Estimated by a model fitted to DFT

Ir(100) on top of Nd(0001) by estimated r2SCAN+rVV10 => ideal work of separation (W_sep) 4.49 J m-2
Ag(111) on MoN(0001) by estimated r2SCAN+rVV10 (remark: this method has passed no lab check, and failed one on pairs that react) => separation work 1.75 J m-2
Bi4Se3(0001) on top of SrF2(111) by estimated r2SCAN+rVV10 (remark: this method failed a lab check: work of separation) => ideal work of separation (W_sep) 0.29 J m-2
YZn(110) on top of SrCaSn(100) by estimated r2SCAN+rVV10 (remark: this method failed a lab check: work of separation) => ideal work of separation (W_sep) 1.31 J m-2